Estimates for ideal, clean interfaces

1. Ibam V6Si5(010) on Pm-3m CsPbF3(100): ML-estimated r2SCAN+rVV10 (remark: this method failed a lab check: work of separation) work per unit area to separate the interface into two free surfaces 1.19 J m⁻²
2. trigonal Hf2N2S(0001) with a rhombohedral PdCoO2(01-12) overlayer: ML-estimated r2SCAN+rVV10 (remark: this method failed a lab check: work of separation) work per unit area to separate the interface into two free surfaces 1.94 J m⁻²
3. tetragonal CoPt(001) with a tetragonal Hf2Si(101) overlayer: ML-estimated r2SCAN+rVV10 work per unit area to separate the interface into two free surfaces 4.61 J m⁻²
4. cubic NiAl(110) with a B2 HoRh(110) overlayer: ML-estimated r2SCAN+rVV10 work per unit area to separate the interface into two free surfaces 2.97 J m⁻²
5. Ni(001)/ZrSi(210) interface: ML-estimated r2SCAN+rVV10 (remark: this method has passed no lab check, and failed one on pairs that react) reversible work per unit area to separate the interface into two free surfaces 3.98 J m⁻²
6. Cmcm SrSn(010) on P63/mmc Zr(10-10): ML-estimated r2SCAN+rVV10 work per unit area to separate the interface into two free surfaces 1.77 J m⁻²
7. P4/mbm Ta3B2(111) on R-3m B6O(10-11): ML-estimated r2SCAN+rVV10 (remark: this method failed a lab check: work of separation) work per unit area to separate the interface into two free surfaces 4.04 J m⁻²
8. Re(0001)/KTaO3(110) interface: ML-estimated r2SCAN+rVV10 (remark: this method failed a lab check: a work of adhesion's change between two substrates) reversible work per unit area to separate the interface into two free surfaces 0.93 J m⁻²
9. P21/c MoO2(10-1) on I4/mmm Sr4P2O(101): ML-estimated r2SCAN+rVV10 (remark: this method failed a lab check: work of separation) work per unit area to separate the interface into two free surfaces 1.19 J m⁻²
10. cubic Ta3Al2C(100) with a tetragonal MnGa(001) overlayer: ML-estimated r2SCAN+rVV10 work per unit area to separate the interface into two free surfaces 3.89 J m⁻²
11. R-3c Ni3C(10-14) on Im-3m Ta(100): ML-estimated r2SCAN+rVV10 work per unit area to separate the interface into two free surfaces 5.45 J m⁻²
12. α-Ti3AlC2(0001) with a cubic YIr2(110) overlayer: ML-estimated r2SCAN+rVV10 work per unit area to separate the interface into two free surfaces 4.82 J m⁻²
13. L12 CuAu3(100) with an orthorhombic Cu3Sn(001) overlayer: ML-estimated r2SCAN+rVV10 work per unit area to separate the interface into two free surfaces 2.55 J m⁻²
14. half-Heusler ThNiSn(110) with a fcc Pt(111) overlayer: ML-estimated r2SCAN+rVV10 (remark: this method failed a lab check: work of separation) work per unit area to separate the interface into two free surfaces 3.84 J m⁻²
15. P63/mmc Ru(0001) on Pm-3n V3Si(100): ML-estimated r2SCAN+rVV10 work per unit area to separate the interface into two free surfaces 5.4 J m⁻²
16. P-6m2 MoP(10-10) on Fm-3m NdTe(100): ML-estimated r2SCAN+rVV10 work per unit area to separate the interface into two free surfaces 1.94 J m⁻²
17. orthorhombic Cr3C2(100) with a tetragonal CuAu(001) overlayer: ML-estimated r2SCAN+rVV10 work per unit area to separate the interface into two free surfaces 4.05 J m⁻²
18. C15 YRh2(111) with a cubic TbHg(111) overlayer: ML-estimated r2SCAN+rVV10 work per unit area to separate the interface into two free surfaces 3.89 J m⁻²
19. Hf(0001) on TiAl-ended Ti3AlN(111) (antiperovskite structure): ML-estimated r2SCAN+rVV10 (remark: this method has passed no lab check, and failed one on pairs that react) reversible work per unit area to separate the interface into two free surfaces 3.95 J m⁻²
20. hexagonal Cd(0001) with a cubic Fe(111) overlayer: ML-estimated r2SCAN+rVV10 work per unit area to separate the interface into two free surfaces 2.07 J m⁻²
21. P4/mbm Hf3Si2(111) on Pm-3m ScPt3(100): ML-estimated r2SCAN+rVV10 work per unit area to separate the interface into two free surfaces 4.84 J m⁻²
22. I4/mcm Zr2Ni(110) on P63/mmc C(0001): ML-estimated r2SCAN+rVV10 work per unit area to separate the interface into two free surfaces 1.45 J m⁻²
23. I41/amd Mo2N(001) on P4/mmm CoPt(001): ML-estimated r2SCAN+rVV10 work per unit area to separate the interface into two free surfaces 3.66 J m⁻²
24. tetragonal LaCuOSe(100) with a β-Mo2N(101) overlayer: ML-estimated r2SCAN+rVV10 (remark: this method failed a lab check: work of separation) work per unit area to separate the interface into two free surfaces 2.9 J m⁻²